## Dy3CuGeS7 (P6_3, No. 173), (11-20)-oriented surface, from the bulk band edges
ML-hybrid DFT (HSE06) results
remark: 4f levels left out
ionization potential: 5.06 eV

## In7AlP8 (F-43m, No. 216), P_Al center
ML-r²SCAN+rVV10 with HSE06 band edges results
remark: further charges may be stable
(+1/0) level relative to the valence band maximum: 0.96 eV

## In0.8125Al0.125Ga0.0625P–InAsP (81.25% P) heterointerface, strained to InP (001)
ML-HSE06+SOC results
remark: this method failed a lab check
ΔE_v (In0.8125Al0.125Ga0.0625P relative to InAs0.1875P0.8125): -0.13 eV

## HgCN2 (Pmc2_1, No. 26)
ML-DFT (r2SCAN) results
static relative permittivity: 11.4

## Ba2RhBi6 (P-3m1, No. 164)
ML-DFT (r2SCAN) results
formation energy per atom: -0.51 eV per atom

## Cu3MoO3 (I4/mmm, No. 139), (105)-oriented surface
ML-DFT (r2SCAN) results
surface energy: 0.73 J/m2

## HeMg2B36N (Pm, No. 6)
ML-DFT (r2SCAN) results
static relative permittivity: 12.1

## Bi4O7(010) [P-1] grown on La2SiO5(100) [P2_1/c], coincidence cell 2
ML-r²SCAN+rVV10 with HSE06 band edges results
ΔE_v (Bi4O7 relative to La2SiO5): 0.84 eV

## GeSn (12.5% Sn)–SiGe (28.125% Ge) heterointerface, strained to Si0.75Ge0.25 (001)
ML-HSE06+SOC results
remark: this method failed a lab check
ΔE_c (Si0.71875Ge0.28125 relative to Ge0.875Sn0.125): -0.20 eV

## UAg4Ge8 (I4/mmm), Ge and Ag on each other's sites, charge: 0
ML-DFT (r2SCAN) results
close anti-site pair energy: 0.40 eV

## FeCo6Ni (Amm2, No. 38)
ML-DFT (r2SCAN) results
ħω_p: 6.71 eV

## Y4TaZn3Pt4 (P42/mnm)
ML-DFT (r2SCAN) results
ħω_p: 2.76 eV

## LiCuMn3Te4 (Pna2_1, No. 33)
ML-DFT (r2SCAN) results
shear modulus: 12.6 GPa

## Mo(110)/SrO-terminated cubic perovskite-type SrTiO3(001) interface
ML-r²SCAN+rVV10 with HSE06 band edges results
n-type Schottky barrier height: 0.20 eV

## AgAlSe2 (I-42d), Si on Al's site, in the growth that favours it most
ML-r²SCAN with HSE06 band edges results
remark: further charges may be stable
formation energy ΔE_f with the Fermi level at the center of the bandgap: 0.52 eV

## Rb2HgCuCl6 (I4/mmm, No. 139)
ML-hybrid DFT (HSE06) results
electronic contribution to the dielectric constant: 3.45